Estimated by a model fitted to DFT

bixbyite In2O3, Ba_In-Zn_In pair; surrogate HSE06; binding energy evaluated at mid-gap: 0.16 eV
CaF2 [Fm-3m], Mg_Ca substitution paired with a Sb atom occupying a Ca site; estimated HSE06; binding energy (positive if they attract) (between neutral defects): 0.16 eV
Hf0.5Zr0.5O2 in hafnia's polar orthorhombic form, with Hf and Zr in alternate (001) planes, Ca on Zr's site next to Sr on Zr's site; ML-HSE06 (remark: shallow levels aren't counted); -2/-4 thermodynamic level (from VBM): 1.76 eV
quartz (SiO2) [P3221], vacancy of O next to interstitial Na; ML-HSE06; complex binding energy with E_F at the conduction band's bottom: 0.93 eV